According to ML-RPBE, the (01-12) surface plane of V5In6Cu4Sn3 (P-3m1, no. 164) has an adsorption energy of CO by RPBE of -1.42 eV. At the ML model of the study of adsorption in HSE06+D4 (starting from r2SCAN+rVV10's structures) level, the (001) surface plane of TbCoGaH (P4/nmm, no. 129) shows an adsorption energy of CO by HSE06+D4 of -1.71 eV. At the ML-RPBE level, the (312) surface of Ti2CoGe2 (C2/m) shows an adsorption energy of N by RPBE of -1.09 eV. According to ML-RPBE, the (11-1) surface plane of Rh2BiSb (P21/c, no. 14) has an adsorption energy of OH by RPBE of 0.53 eV. At the ML-RPBE level, the (10-10) surface plane of BaSn3 (P63/mmc, no. 194) shows an adsorption energy of H by RPBE of 0.48 eV. At the ML-RPBE level, the (101) surface plane of RuCuIn4 (P4/mmm, no. 123) shows an adsorption energy of H by RPBE of -0.26 eV. At the ML model of the study of adsorption in HSE06+D4 (starting from r2SCAN's structures) level, the (201) surface plane of Lu2Ag2Sn (P4/mbm, no. 127) shows an adsorption energy of H by HSE06+D4 of -0.84 eV. At the ML-r²SCAN level, the (10-12) surface of LiPaSe2 (P-3m1) shows an adsorption energy of H by r2SCAN of -0.06 eV. At the ML-RPBE level, the (100) surface plane of Ru3AlGe2 (Cmmm, no. 65) shows an adsorption energy of S by RPBE of -1.21 eV. At the ML model of the study of adsorption in HSE06+D4 (starting from r2SCAN+rVV10's structures) level, the (001) surface plane of ZrWN (P4/nmm, no. 129) shows an adsorption energy of CO by HSE06+D4 of -0.76 eV. According to ML-RPBE, the (111) surface plane of V2Co3Zn (P4/mmm, no. 123) has an adsorption energy of C by RPBE of 1.07 eV. According to ML-RPBE, the (10-10) surface plane of Zr2AlN (P63/mmc, no. 194) has an adsorption energy of N by RPBE of -1.84 eV. According to ML-r²SCAN, the (221) surface plane of Ni7WBi2 (Cmmm, no. 65) has an adsorption energy of O by r2SCAN of -0.10 eV. At the ML model of the study of adsorption in HSE06+D4 (starting from r2SCAN+rVV10's structures) level, the (201) surface plane of La11Ga4AgTe3 (Pmma, no. 51) shows an adsorption energy of H by HSE06+D4 of -1.16 eV. According to an ML model of the study of adsorption in HSE06+D4 (starting from r2SCAN's structures), the (110) surface plane of Mg2Co2SbAs (F-43m, no. 216) has an adsorption energy of OH by HSE06+D4 of -1.48 eV. At the ML-RPBE level, the (001) surface plane of Hf3P5S (Pmmn, no. 59) shows an adsorption energy of O by RPBE of 0.13 eV. At the ML-RPBE level, the (001) surface plane of ReMnB4 (Pmma, no. 51) shows an adsorption energy of O by RPBE of -0.33 eV. At the ML-r²SCAN level, the (110) surface plane of Y4W2Al3C3 (C2/c, no. 15) shows an adsorption energy of Cl by r2SCAN of -3.02 eV. According to an ML model of the study of adsorption in HSE06+D4 (starting from r2SCAN's structures), the (11-21) surface of Sr2CaZn6 (P6/mmm) has an adsorption energy of Cl by HSE06+D4 of -2.51 eV. At the ML model of the study of adsorption in HSE06+D4 (starting from r2SCAN's structures) level, the (001) surface plane of C18H16O5S (P-1, no. 2) shows an adsorption energy of OH by HSE06+D4 of 1.52 eV. According to an ML model of the study of adsorption in HSE06+D4 (starting from r2SCAN's structures), the (201) surface of TiSO4 (Cmcm) has an adsorption energy of H2O by HSE06+D4 of -1.08 eV. According to ML-RPBE, the (131) surface plane of SmInAs2 (C2221, no. 20) has an adsorption energy of CO by RPBE of -0.42 eV. According to ML-r²SCAN, the (101) surface plane of NdSc3C3 (C2/m, no. 12) has an adsorption energy of H2O by r2SCAN of -1.11 eV. According to ML-RPBE, the (10-1) surface plane of YGe4N6 (C2/m, no. 12) has an adsorption energy of OOH by RPBE of 2.94 eV.